ML estimates for materials that may not exist (not first-principles results).

ML-r2SCAN+rVV10 with HSE06 band edges run on ZnCdTe2 [P3m1, #156], Fe_Cd defect, growth conditions most conducive to defect formation (remark: further charges may be stable) finished: defect formation energy at the valence band maximum (q = -1) = 1.97 eV